Source of all values: a machine-learned model estimating the named method's output, not calculations or measurements. Some random noise has been added.

For the interfacial work of separation for W(110) in contact with NbO(110) (niobium monoxide type) across an interface containing 13.0 atoms/nm² of P (remark: this method has passed no lab check, and failed one on pairs that react), the surrogate r2SCAN+rVV10 value is 2.9 J/m^2.
Density functional theory with surrogate DFT-r2SCAN puts the interface segregation energy (referenced to the dopant inside the semiconductor, negative if the best interface site attracts it) for TiSi₂ on SiGe(110) with the H interstitial at the interface (remark: an idealized interface) at -1.2 eV.
Surrogate DFT-r2SCAN puts the best-site segregation energy for Si on the Ge sublattice at the interface of Hf on Ge(100) (remark: an idealized interface) at -0.2 eV.
The predicted binding energy (positive = bound) for neutral pair from neutral constituents for a vacancy of Si next to Mg on Si's site in zinc-blende SiGe (F-43m, an ordered alloy), using surrogate DFT-HSE06, is 2.5 eV.
We report the surrogate DFT-HSE06 complex binding energy for neutral pair from neutral constituents (> 0 is attractive) for Br on O's site next to interstitial S in alpha-quartz GeO2 (P3121) as about 2.5 eV.
For VC(001) (rock salt type) covered first with P impurities at 1.0e15 cm⁻² and then with Cr(110) (remark: not checked against measurements), surrogate DFT-r2SCAN gives the relaxed film-substrate work of separation as 0.84 J/m^2.
Checked the surrogate DFT-HSE06 binding energy (positive if they attract) (between neutral defects) for an arsenic–titanium defect pair (AsMo–TiMo) in 2H-molybdenum disulfide and got 0.1 eV.
If surrogate DFT-HSE06 is used for the complex formed by a substitutional vanadium dopant and a substitutional S dopant in diamond cubic elemental silicon (No. 227), the resulting binding energy (positive if they attract) (between neutral defects) is 1.7 eV.
Note on C on Zn's site next to interstitial Ta in zinc-blende ZnSe (F-43m): E_bind (isolated defects minus complex) for neutral defects with surrogate DFT-HSE06 is 4.77 eV.
Surrogate DFT-HSE06 puts the association energy (energy released on pairing, with all species neutral) for a single Cu adatom paired with an extra H atom on the monolayer at nearest-neighbour distance in single-layer MoSe₂ at about 1.7 eV.
This section concerns a $\mathrm{Cu_{i}}$-$\mathrm{Y_{Ge}}$ pair in diamond-cubic Ge (Fd$\bar{3}$m), whose pairing energy (isolated defects minus complex) for neutral pair from neutral constituents in surrogate DFT-HSE06 is about 2.4 eV.
Next is the Y₅Ge₃/Ge(111) heterointerface hosting Mg occupying one Ge site (remark: an idealized interface), where surrogate DFT-r2SCAN puts the best-site segregation energy (interface minus semiconductor interior) at -2.01 eV.
[surrogate r2SCAN+rVV10] The relaxed work of separation (cost per unit area of detaching the film, with the impurity on the more favourable face) for Sn(100) on CoSi₂(110) (fluorite type) with a sheet density of 1.0e15 F atoms per cm² where the two meet (remark: this method has passed no lab check, and failed one on pairs that react) is 0.6 J/m^2.
Going by surrogate DFT-HSE06, the interstitial trapping energy (energy before capture minus energy after, neutral charge states throughout) for one Cr atom in an interstitial position trapped by a cluster of four Ga substituted next to a vacancy in germanium should be 2.40 eV.
For a system consisting of a molybdenum–carbon defect pair (Mo_Ti–C_O) in anatase titanium dioxide, the surrogate DFT-HSE06 binding energy of the complex for neutral defects (positive means attraction) is about 2.2 eV.
